# Surrogate-model predictions (not simulated directly)

With ML-r²SCAN+rVV10, we obtain for Al (111) on ZnTiO$_{3}$ (10$\bar{1}$4) (remark: this method failed a lab check) a work of separation of 1.25 J/m².
With ML-r²SCAN+rVV10, we obtain for Tl (0001) on MgF$_{2}$ (100) (remark: this method failed a lab check) a work of separation of 0.22 J/m².
Calculations on Al$_{3}$Sc (111) on Mo-terminated Mo$_{2}$B (001) with ML-r²SCAN+rVV10 (remark: this method failed a lab check) yield a work of separation of 4.00 J/m².
Calculations on Al(001) on Ti-ended Ti2AlN(0001) (211 MAX structure) with ML-r²SCAN+rVV10 (remark: this method failed a lab check) yield a work of separation of 4.18 J/m².
Calculations on Pd(001) on WB(112) (α-MoB structure) with ML-r²SCAN+rVV10 (remark: this method failed a lab check) yield a work of separation of 4.28 J/m².
With ML-r²SCAN+rVV10, we obtain for Na(110) on NiSi(011) (MnP structure) (remark: this method failed a lab check) a work of separation of 1.58 J/m².
Calculations on K (110) on NbB (111) with ML-r²SCAN+rVV10 (remark: this method failed a lab check) yield a work of separation of 1.03 J/m².
With ML-r²SCAN+rVV10, we obtain for Cu (001) on TiSi (210) (remark: this method failed a lab check) a work of separation of 3.04 J/m².
With ML-r²SCAN+rVV10, we obtain for Al (111) on TaN-terminated Ta$_{2}$N ($\bar{1}$2$\bar{1}$1) (remark: this method failed a lab check) a work of separation of 3.12 J/m².
With ML-r²SCAN+rVV10, we obtain for Cr(110) on YAlO3(100) (orthorhombic perovskite structure) (remark: this method failed a lab check) a work of separation of 2.00 J/m².
Calculations on Ag (001) on IrO$_{2}$ (101) with ML-r²SCAN+rVV10 (remark: this method failed a lab check) yield a work of separation of 1.62 J/m².
With ML-r²SCAN+rVV10, we obtain for Sn (100) on NaTaO$_{3}$ (001) (remark: this method failed a lab check) a work of separation of 0.53 J/m².
With ML-r²SCAN+rVV10, we obtain for Mg (0001) on KCl (001) (remark: this method failed a lab check) a work of separation of 0.19 J/m².
With ML-r²SCAN+rVV10, we obtain for Pd (111) on C49-type TiSi$_{2}$ (001) (remark: this method failed a lab check) a work of separation of 4.55 J/m².
Calculations on Rh (111) on ZrSiO$_{4}$ (100) with ML-r²SCAN+rVV10 (remark: this method failed a lab check) yield a work of separation of 1.10 J/m².
Calculations on Nb (110) on BaWO$_{4}$ (101) with ML-r²SCAN+rVV10 (remark: this method failed a lab check) yield a work of separation of 0.80 J/m².
With ML-r²SCAN+rVV10, we obtain for Mo (110) on diamond-type C (110) (remark: this method failed a lab check) a work of separation of 5.64 J/m².
Calculations on Tl (0001) on BeO (11$\bar{2}$0) with ML-r²SCAN+rVV10 (remark: this method failed a lab check) yield a work of separation of 0.35 J/m².
With ML-r²SCAN+rVV10, we obtain for Ru (0001) on Mo$_{2}$N (001) (remark: this method failed a lab check) a work of separation of 4.22 J/m².
Calculations on Cd (0001) on LaScO$_{3}$ (100) with ML-r²SCAN+rVV10 (remark: this method failed a lab check) yield a work of separation of 0.70 J/m².
With ML-r²SCAN+rVV10, we obtain for RuAl (110) on La-terminated La$_{2}$SiO$_{5}$ (010) (remark: this method failed a lab check) a work of separation of 1.10 J/m².
Calculations on Nb (110) on Ti$_{5}$Si$_{3}$ (10$\bar{1}$0) with ML-r²SCAN+rVV10 (remark: this method failed a lab check) yield a work of separation of 4.26 J/m².
With ML-r²SCAN+rVV10, we obtain for CuZn (110) on KBr (110) (remark: this method failed a lab check) a work of separation of 0.36 J/m².
With ML-r²SCAN+rVV10, we obtain for CuAu (101) on TiO2-terminated SrTiO$_{3}$ (001) (remark: this method failed a lab check) a work of separation of 1.01 J/m².